# A fitted model's guesses

ML-r²SCAN+rVV10 with HSE06 band edges predicts that Bi(0001) bonded to CdF₂(111) has an electron barrier of 0.45 eV.
an ML model of a dielectric-dependent hybrid with spin–orbit coupling gives KTaO3/SrHfO3 on BaHf0.25Ti0.75O3(001) (remark: this method failed a lab check) an electron barrier from the first layer into the second of 2.40 eV.
ML-r²SCAN+rVV10 predicts that C₇H₆Br₂N₄Ca (P2₁/c) has a shear modulus of 7.2 GPa.
ML-r2SCAN gives Ga in dilute solid solution in Sn (Fd-3m) a heat of solution from its element of 0.20 eV.
ML-r2SCAN predicts that amorphous As68Al21Sr11 oxide (remark: a learned potential made the glass) has a predicted gap with tail states of 3.45 eV.
ML-r²SCAN+rVV10 predicts that Na(110) bonded to YB₂(10−11) (remark: this method failed a lab check) has a work of separation of 0.98 J/m².
ML-r2SCAN predicts that amorphous Co39Fe16Zr34Nb11 (remark: a learned potential made the glass; the modulus is about 15% above a fully relaxed glass's) has a Young's modulus of 104 GPa.
ML-r²SCAN+rVV10 predicts that BaNiUSe₃ (Cmcm) has a bulk modulus of 56 GPa.
ML-HSE06 predicts that amorphous As46Al37Sc17 oxynitride with 30% N (remark: a learned potential made the glass) has a predicted gap with tail states of 3.74 eV.
ML-r²SCAN+rVV10 gives Cu₃F₈ (P2₁/c) (remark: without LO-TO splitting) a highest zone-center phonon frequency of 652 cm-1.
ML-r2SCAN gives Sr₃MgNi₁₂As₁₂ (P-6m2) a formation energy of -0.52 eV/atom.
ML-r2SCAN predicts that Cs₄Mo₅O₁₇ (P-1) has a mean electron effective mass of 29 m_e.
ML-r2SCAN predicts that the (110) surface of langbeinite K₂Mg₂(SO₄)₃ has a surface energy of 0.62 J/m2.
ML-r²SCAN with HSE06 band edges predicts that Ru on Ge's site in RbPaGeO5 (C2/c) (in the growth that favours it most) (remark: further charges may be stable) has a formation energy with Fermi level in mid gap of 1.40 eV.
ML-vdW-DF3-opt2 gives CuNb₈Si₂S₁₆F₆ (R3m) a formation energy of -1.53 eV/atom.
an ML model of the study of adsorption in HSE06 (starting from r²SCAN's structures) gives the (11-28) surface of AgBeGaTe₃ (P3₂) an adsorption energy of S by HSE06 of 0.24 eV.